Output of a DFT surrogate for possibly hypothetical materials (not simulated directly)

Ta3Ti10Zn2Fe4C12 in Fmm2 by ML-r2SCAN → largest principal plasma frequency 2.30 eV
MgSnAu6 in P4/mmm by ML-r2SCAN → largest principal plasma frequency 6.96 eV
La2Ag3GeAl4 in No. 115 by ML-r2SCAN → largest principal plasma frequency 4.63 eV
CaCo2Ga in R-3m by ML-r2SCAN → largest principal plasma frequency 5.79 eV
Pd6Fe2V in No. 69 by ML-r2SCAN → largest principal plasma frequency 4.94 eV
CoZn5Nb12Y3 in No. 164 by ML-r2SCAN → largest principal plasma frequency 3.20 eV
Ni8Sc3Ca in No. 160 by ML-r2SCAN → largest principal plasma frequency 3.18 eV
PtCu13Al2Ti2 in No. 160 by ML-r2SCAN → largest principal plasma frequency 3.05 eV
Pd4AgIn5MgCa6 in No. 46 by ML-r2SCAN → largest principal plasma frequency 4.40 eV
Sc2ZrRh3 in P4/mmm by ML-r2SCAN → largest principal plasma frequency 5.40 eV
AlPdY6 in No. 139 by ML-r2SCAN → largest principal plasma frequency 2.41 eV
SnSc8S4 in No. 87 by ML-r2SCAN → largest principal plasma frequency 2.30 eV
Mg2InAl9 in P4/mmm by ML-r2SCAN → largest principal plasma frequency 9.46 eV
La6InSb2 in P6/mmm by ML-r²SCAN+rVV10 → largest principal plasma frequency 2.64 eV
Zn2Ni3Mn in No. 123 by ML-r2SCAN → largest principal plasma frequency 5.93 eV
Fe17La2H3 in No. 166 by ML-r2SCAN → largest principal plasma frequency 2.74 eV
OsC2 in No. 194 by ML-r2SCAN → largest principal plasma frequency 5.45 eV
SnPdSr4 in No. 15 by ML-r2SCAN → largest principal plasma frequency 2.23 eV
CoLa4P in No. 124 by ML-r2SCAN → largest principal plasma frequency 2.45 eV
Ru9Ag3Mn4Ta8 in No. 160 by ML-r2SCAN → largest principal plasma frequency 2.41 eV
SrIrC in P42/mmc by ML-r2SCAN → largest principal plasma frequency 6.39 eV
Fe2Tb3AcSi5 in No. 146 by ML-r2SCAN → largest principal plasma frequency 1.39 eV
Ga6InMn2Ti11C3 in No. 74 by ML-r2SCAN → largest principal plasma frequency 2.03 eV
In7PdBa2 in No. 107 by ML-r2SCAN → largest principal plasma frequency 4.70 eV
Au2BiLa4 in No. 122 by ML-r²SCAN+rVV10 → largest principal plasma frequency 1.65 eV
Au6Ir12Ag9Mg2Hf4 in No. 64 by ML-r2SCAN → largest principal plasma frequency 4.29 eV
Ga5ZnSc3 in No. 189 by ML-r2SCAN → largest principal plasma frequency 3.55 eV
SbNbS2 in No. 166 by ML-r2SCAN → largest principal plasma frequency 6.14 eV
LaScNiP2 in P-3m1 by ML-r2SCAN → largest principal plasma frequency 1.75 eV
GaSc3O2 in No. 71 by ML-r2SCAN → largest principal plasma frequency 2.70 eV
Rh2Ag2Cu2Al15Sc6Y6 in No. 174 by ML-r2SCAN → largest principal plasma frequency 2.88 eV
Pd2Mn in No. 12 by ML-r2SCAN → largest principal plasma frequency 4.28 eV